Estimates, from a fitted model

Columns: ML-estimated band gap [electronvolts]; ML-estimated Debye temperature [K]; ML-estimated bulk modulus [GPa]; ML-estimated thermal expansion coefficient [10⁻⁶/K]; ML-estimated shear modulus G [GPa]
La3Al0.3In0.7Ge0.5S7 2.6 281 60 11.5 27
SrSn0.7Al0.3O3 4.3 520 168 9.3 90
AsKS6 2.4 203 13.9 29.1 7.8
Mn3Cd2Te3Pd2F30 2.6 231 26.2 19.2 14
Mg8Se3S7 3.1 392 58 14.2 34
SbAg0.96Cu0.04Se2 0.9 180 43.7 21.0 16
V1.8ZnFe0.2O6 1.8 401 81 10.2 34
Ru3Sc2Ba3O12 0.55 402 135 10.4 59